ML estimates for possibly hypothetical materials (not simulated directly):

At the ML-DFT (r2SCAN) level, Co1 Ga1 Sr1 (Pnma) shows a reflectance at a wavelength of 650 nm of 51.9 %. At the ML-r2SCAN+rVV10 level, In2 Mg1 Se4 (R-3m) shows a V/N of 27.1 Å³ per atom. According to ML-DFT (r2SCAN), MnBe3 (R-3m) has a mean ε2 over 800–2500 nm (interband only, no Drude term) of 34.3. According to ML-r2SCAN shifted to the HSE06 gap, Al2 Lu1 O6 Y1 (Pmc21) has a lowest photon energy with direct absorption coefficient α_dir ≥ 10 μm⁻¹ of 7.81 eV. According to ML-DFT (r2SCAN), Bi1 F6 Rh1 (R-3) has a total IR intensity of 3180 km/mol. At the ML-DFT (r2SCAN) level, C6 Ca7 Cr2 Li4 N8 (P-1) shows a universal anisotropy index A^U of 0.79. According to ML-r2SCAN+rVV10, the (10-1) surface of La4PtTe2Se (P2/m) has a directionally averaged tensile surface stress of 0.65 N/m. At the ML-DFT (r2SCAN) level, B1 Mo1 N1 Zr1 (Cmcm) shows a magnetic polarization J of 0.018 T. At the ML-r2SCAN+U and HSE06 level, SrMoSe3 (P-1) shows an electronic polarizability αe of 23.1 Å³ per formula unit. According to ML-r2SCAN+rVV10 and r2SCAN, Ag2 Ca1 Si1 Te4 (I-4) has a highest LO frequency of the IR-active modes of 340 cm-1. At the ML-DFT (r2SCAN) level, Ga4 Sr5 Zn1 (P4/mmm) shows a smallest principal plasma frequency of 4.15 eV. At the ML-r2SCAN+rVV10 level, tetragonal BaAl2Te4 (100) grown on cubic aluminum arsenide (110) shows an interfacial dipole of -0.57 eV.